Estimates, from a fitted model

Columns: ML-estimated band gap [eV]; ML-estimated shear modulus [GPa]; ML-estimated bulk modulus [GPa]; ML-estimated linear thermal expansion coefficient [10⁻⁶/K]
H2Pd2Se5: 1.09, 11.8, 26.8, 13.1
CrAg0.9K0.1P2S6: 1.32, 15.5, 29.1, 16.0
Sr2Pd4O9F2: 1.50, 43.8, 102, 10.7
PbZr0.35Ti0.65O3: 3.72, 42.4, 84, 6.6
CsSm2CoO5: 1.87, 45.0, 95, 11.3
Rb2InAlSe4: 2.74, 10.7, 20.1, 23.8
Li6PS5Br: 3.71, 16.1, 31.2, 24.6
Be2Ge2As3P: 1.49, 56, 80, 6.2
Hg1.5Cd1.5Se2Te: 0.49, 15.2, 48.7, 3.7
SrTa4P2Te2O20: 3.99, 43.9, 79, 5.5
YEuV2O8: 3.16, 48.0, 126, 4.1
Mg0.2778Si0.059Sn0.015Ge0.6482: 0.83, 27.9, 57, 13.4
Nd2Se2S: 2.18, 33.6, 71, 12.0
Lu2NiO4: 3.27, 75, 163, 10.5
Zn0.05In0.95N: 1.03, 59, 131, 4.3
Li0.95Na0.05Se2Sb: 0.76, 15.3, 30.6, 22.7
SmYO3: 5.39, 73, 150, 9.1
Tl2SnS6F2: 2.06, 12.2, 23.5, 21.3
AgPtHgGeS4: 1.62, 19.7, 59, 6.5
La2ClCO3: 4.29, 31.4, 74, 13.6
LaP0.95C0.05O4: 7.78, 52, 122, 8.9
CaMgPdN2 (P-3m1, #164): 1.25, 59, 99, 13.1
Na2CdS2: 2.85, 17.5, 34.7, 22.4
Sb2CCl8: 3.66, 5.2, 9.6, 30.4
NiTi2O5: 2.35, 79, 179, 9.2
Ag0.3Cu2.7BiS3: 1.18, 16.0, 45.1, 12.8
BrCuNS: 2.34, 11.8, 24.1, 20.6
Sr1.812H2.4871Cu0.1309Br (P-3m1, #164): 2.75, 23.3, 34.1, 20.7
Y3Cd3Te4: 1.30, 23.5, 43.2, 14.4
Rb0.8EuSiCu1.2S4 (P3121, #152): 2.30, 21.0, 39.6, 14.9
NaSmP2Se1.8S4.2: 2.35, 15.7, 32.2, 17.5
Cu0.4425Ag0.1475Ga0.575Ge0.42S2 (I-42d, #122): 2.47, 27.9, 60, 8.7